Rough figures, taken from calculations and perturbed at random

sphalerite ZnTe, vacancy of Zn next to interstitial H / approximate HSE06 (remark: v_Zn–H_i(-3) is lower with its parts further apart) / equilibrium binding energy at the conduction band's bottom: -0.44 eV
InGaZnO4 (P2/m), Al occupying one Ga site and Mg on the Zn sublattice on neighbouring sites, an ordered alloy / approximate HSE06 / complex binding energy, Al_Ga(0) + Mg_Zn(0) → Al_Ga–Mg_Zn(0): 0.13 eV
wurtzite AlN (P63mc), N_i-N_i pair / approximate HSE06 / binding energy for all-neutral constituents: 1.54 eV
zincite (ZnO), single Cl atom replacing O adjacent to a vacancy on the Zn sublattice / approximate HSE06 / binding energy (positive if they attract) (Fermi level at the valence band's top): 1.35 eV
Si2N2O (Cmc21), interstitial H next to interstitial H / approximate HSE06 / E_B (neutral): 4.43 eV
θ-Al2O3, Ga on Al's site next to a vacancy of Al / approximate HSE06 (remark: the host may rearrange around v_Al(+1)) / binding energy (positive if they attract) (Ga_Al(0) + v_Al(+1) → Ga_Al–v_Al(+1)): -0.71 eV
monoclinic HfO2 (P21/c), nearest-neighbour configuration of N occupying one O site and the S_O substitutional defect / approximate HSE06 (remark: N_O–S_O(+7) has rearranged away from the named sites; N_O–S_O(+7) may not be converged; the host may rearrange around N_O(+3); a level of N_O–S_O may be missing) / binding energy (positive if they attract) (N_O(+3) + S_O(+4) → N_O–S_O(+7)): 0.71 eV
wurtzite GaN (P63mc), Fe_Ga-P_N pair / approximate HSE06 / binding energy for all-neutral constituents: 0.18 eV
monoclinic ZrO2, Hf_Zr-N_O pair / approximate HSE06 / charge-neutral pair binding energy: 0.05 eV
alpha-CaF2, Na on Ca's site next to a vacancy of F / approximate HSE06 / binding energy associated with Na_Ca(-1) + v_F(-1) → Na_Ca–v_F(-2): -0.74 eV
Hf0.5Zr0.5O2 in hafnia's polar orthorhombic form, with Hf and Zr in alternate (001) planes, Si on Hf's site next to a vacancy of Zr / approximate HSE06 (remark: the host may rearrange around Si_Hf–v_Zr(-1); Si_Hf–v_Zr can rearrange into a lower defect; the host may rearrange around v_Zr(-1); v_Zr can rearrange into a lower defect) / energy gain upon Si_Hf(0) + v_Zr(-1) → Si_Hf–v_Zr(-1): 0.74 eV
wurtzite BeO, B replacing a Be atom paired with a H_i interstitial / approximate HSE06 / binding energy evaluated at mid-gap: -0.32 eV
diamond cubic Si (Fd-3m), Au on Si's site next to interstitial vanadium (V, which isn't a vacancy) / approximate DFT-HSE06 / association energy for Au_Si^{×} + vanadium_i^{••} ⇌ (Au_Si–vanadium_i)^{••} (energy cost of separating the pair): 0.91 eV
beta-Si3N4, Ge on the Si sublattice as a nearest neighbour of C at a site normally held by N / approximate HSE06 (remark: some electrons of C_N–Ge_Si(-3) may be the host's own) / pair binding energy (C_N(-1) + Ge_Si(-2) → C_N–Ge_Si(-3)): -0.79 eV
cubic GaP, Zn_Ga substitutional defect next to one Te atom in place of a host P atom / approximate HSE06 / binding energy (Fermi level at the conduction band's bottom): 0.68 eV
zinc-blende InP (F-43m), nearest-neighbor pair of an O atom occupying a P site and N substituting for P / approximate HSE06 / binding energy (positive if they attract) (between neutral defects): 0.1 eV
4H-SiC (P63mc), C at a Si site paired with S at a C site / approximate HSE06 (remark: C_Si–S_C can rearrange into a lower defect) / binding energy of the neutral pair: 1.98 eV
C (Fd-3m), S atom occupying a C site beside S on the C site / approximate HSE06 / complex binding energy for total charge -2: 3.14 eV
α-quartz SiO2, Mg on Si's site next to P on Si's site / approximate HSE06 / energy gain upon Mg_Si(-1) + P_Si(+1) → Mg_Si–P_Si(0): 2.29 eV
β-Ga2O3, first-neighbour pair formed by an interstitial H atom and the F_O substitutional defect / approximate HSE06 / binding energy for all-neutral constituents: 0.64 eV
cubic BN, V_B-V_N complex / approximate HSE06 (remark: v_N can rearrange into a lower defect) / complex binding energy, v_B(0) + v_N(+2) → v_B–v_N(+2): 3.12 eV
diamond-cubic Ge (Fd-3m), C_Ge-N_Ge complex / approximate HSE06 / binding energy in the neutral charge state: 0.35 eV
hexagonal La2O3, F on O's site next to Si on La's site / approximate HSE06 (remark: some electrons of F_O–Si_La(-5) may be the host's own; F_O–Si_La(-5) may not be converged; the host may rearrange around F_O–Si_La(-5)) / binding energy (attraction positive) for F_O(-1) + Si_La(-1) + 3 e⁻ → F_O–Si_La(-5): 2.33 eV
tetragonal SrTiO3, Na-on-Sr substitution paired with the Sr vacancy at nearest-neighbour distance / approximate HSE06 (remark: sensitive to the host's soft mode; the perfect host can distort, which the reference lacks; the host may rearrange around Na_Sr–v_Sr(0); the host may rearrange around v_Sr(0)) / binding energy of the pair in charge state 0: 0.49 eV
hexagonal GeO2, 1NN complex of the O monovacancy with P at a site normally held by Ge / approximate HSE06 (remark: the host may rearrange around P_Ge(-1)) / association energy for P_Ge(-1) + v_O(0) → P_Ge–v_O(-1): 0.1 eV
zinc-blende GaAs (F-43m), Si_As substitutional defect and the In-on-Ga substitution side by side / approximate HSE06 / binding energy when E_F lies at mid-gap: 0.03 eV
anatase TiO2 (I41/amd), N_O-N_O pair / approximate HSE06 (remark: the host may rearrange around N_O(+3); a level of N_O–N_O may be missing) / charge-conserving binding energy for N_O(-1) + N_O(+3) → N_O–N_O(+2): 3.98 eV
bulk 2H-WS2, N_S-V_W complex / approximate HSE06 (remark: N_S–v_W(-3) may not be converged; v_W(-3) may not be converged) / complex binding energy with E_F at the conduction band's bottom: -1.48 eV
zircon, ZrSiO4, vacancy of Zr next to interstitial H / approximate HSE06 (remark: the host may rearrange around v_Zr–H_i(+1); the host may rearrange around v_Zr(0)) / pair binding energy (v_Zr(0) + H_i(+1) → v_Zr–H_i(+1)): 1.87 eV